Formula; Space group; Case; Method; Remark; Result
glassy GeSbSe (atomic ratio Ge:Sb:Se = 21:25:54); -; -; ML-r2SCAN meta-GGA; a learned potential made the glass; static dielectric constant 20.8
GaTe monolayer in contact with As (0001); -; -; ML-r2SCAN+rVV10; -; Wad (unrelaxed) 0.21 J/m2
magnesium vanadium oxide (Mg₄V₂O₉); P3̄c1, trigonal; (0001) facet, from the bulk band edges; ML-HSE06 hybrid DFT; -; VBM depth below vacuum 6.41 eV
intermetallic Y₂Pd₄Ga₃(0 2 1); Cmce, orthorhombic; -; ML-r2SCAN meta-GGA; -; work function Φ 3.87 eV
trisilver phosphate (Ag₃PO₄); C2, monoclinic; (0 0 1) facet, from the bulk band edges; ML-r2SCAN meta-GGA; -; VBM depth below vacuum 5.62 eV
Mg3InSn4; P4/mmm; -; ML-r2SCAN meta-GGA; -; shear modulus μ 8.2 GPa
ordered ZnGeSb₀.₅P₁.₅; C2, monoclinic; substitutional Te impurity at the Sb site; ML-HSE06 hybrid DFT; further charges may be stable; trap level Et − Ev (0/-1) 1.31 eV
Mn2Nb15Te5S; P2/m; (001) surface; ML-r2SCAN+rVV10; -; work function Φ 4.10 eV
KBaYBr6; P-31c; -; ML-r2SCAN+rVV10; -; electron band mass 6.0 m0
H25C24N5O5; P21; -; ML-r2SCAN+rVV10; -; enthalpy of formation -0.12 eV atom⁻¹
Li₄Ag₂PoTe₂; P2₁, monoclinic; temperature: 300; ML-r2SCAN+rVV10; -; κL (avg., isotopically pure, 300 K, r2SCAN-BTE) 0.69 W/m·K
Er4Fe9Cu27Pd12; R32; -; ML-r2SCAN meta-GGA; -; plasma energy ħω_p 3.06 eV
GeSe monolayer in contact with Zn (101̄0); -; -; ML-r2SCAN+rVV10 with HSE06 band edges; this method failed a lab check; Ec − EF at the interface 0.85 eV
P in Ru at 550 K; -; -; ML-r2SCAN meta-GGA; -; Gibbs energy of GB segregation -1.42 eV
glassy GaGeSb (atomic ratio Ga:Ge:Sb = 38:47:15); -; -; ML-r2SCAN meta-GGA; a learned potential made the glass; static dielectric constant 22.8
largely disordered Y₃Be on a-ZrO₂; -; -; ML-r2SCAN meta-GGA; "a learned potential made the glass; this method failed a lab check"; gate electrode EWF 3.52 eV
lutetium gallium tungsten silicide (Lu₂Ga₂WSi₄); Pnma, orthorhombic; -; ML-r2SCAN meta-GGA; -; B0 118 GPa
GePbBi2TiNb2O12; I4mm; -; ML-r2SCAN meta-GGA; -; high-frequency dielectric constant ε∞ (r2SCAN) 5.99
amorphous Al41B36Si23 oxide; -; -; ML-r2SCAN+rVV10; a learned potential made the glass; energy of formation ΔEf -2.88 eV atom⁻¹
strontium iridium niobium oxide (Sr₂IrNbO₆); C2/m, monoclinic; -; ML-r2SCAN meta-GGA; -; static relative permittivity 21.9
OsO₂/In₂AsP (110); -; -; ML-r2SCAN meta-GGA; -; specific interface energy γi -1.67 J/m2
YCdSnSbO7; Imma; -; ML-HSE06 hybrid DFT; -; predicted band gap 3.41 eV
Fr₂SrGeO₄(1 2 0); Pnma, orthorhombic; -; an ML model of the study of adsorption in HSE06+D4 (starting from r2SCAN's structures); -; adsorption energy of hydrogen from HSE06 with the D4 dispersion correction 0.08 eV
Fr2Pd3S4; Fmmm; -; ML-r2SCAN+rVV10; -; shear modulus μ 11.9 GPa